ScSe2Mn4As(11-22) surface (P-6m2)
functional: ML-r2SCAN
E_surf: 0.8 J/m2

YMo6S8(0001) surface (R-3)
functional: ML-r2SCAN
E_surf: 0.7 J/m2

Ag6CrGeO8(100) surface (I41/amd)
functional: ML-r2SCAN
E_surf: 0.6 J/m2

Ti2VAl (Cmcm), (010) surface
functional: ML-r2SCAN
E_surf: 2.1 J/m2

NbW2Mo (Immm), (110) surface
functional: ML-r2SCAN
E_surf: 3.4 J/m2

Ni2IrTe6(010) surface (P21/c)
functional: ML-r2SCAN
E_surf: 0.4 J/m2

Cs4Zn6GeS10 (P21/m), (100) surface
functional: ML-r2SCAN+rVV10
E_surf: 0.3 J/m2

K3AlS3(-122) surface (P1)
functional: ML-r2SCAN+rVV10
E_surf: 0.3 J/m2

Hg2Te(010) surface (Cmcm)
functional: ML-r2SCAN+D4
E_surf: 0.2 J/m2

KMg2Al2SbTe4 (C2), (22-1) surface
functional: ML-r2SCAN+rVV10
E_surf: 0.5 J/m2

Ti2BeB3(110) surface (Imma)
functional: ML-r2SCAN
E_surf: 3.1 J/m2

Zr6Al2N(221) surface (Fm-3m)
functional: ML-r2SCAN
E_surf: 1.8 J/m2

La3CoNi (P4mm), (102) surface
functional: ML-PBEsol
E_surf: 0.8 J/m2

Y6VO12(010) surface (P1)
functional: ML-r2SCAN
E_surf: 1.1 J/m2

SnWO3(221) surface (P-1)
functional: ML-r2SCAN+rVV10
E_surf: 0.7 J/m2

ZnW2O5(130) surface (Cmmm)
functional: ML-r2SCAN
E_surf: 1.1 J/m2

GaSeS (P1), (110) surface
functional: ML-r2SCAN+rVV10
E_surf: 0.4 J/m2

Co2SbTe2(0001) surface (P63/mmc)
functional: ML-r2SCAN+rVV10
E_surf: 0.2 J/m2

TiAs2 (Pnma), (001) surface
functional: ML-r2SCAN
E_surf: 1.0 J/m2

BaRaEr4Mg2O10(011) surface (Cm)
functional: ML-r2SCAN
E_surf: 1.2 J/m2

YCuMgSe3 (P-1), (10-1) surface
functional: ML-r2SCAN
E_surf: 0.4 J/m2

Ca2ZrTe4(100) surface (Pbam)
functional: ML-r2SCAN
E_surf: 0.4 J/m2

PbTi3(P2O7)4(10-14) surface (R3)
functional: ML-r2SCAN+U
E_surf: 0.9 J/m2

InAlTeO6(0001) surface (P321)
functional: ML-r2SCAN+rVV10
E_surf: 1.7 J/m2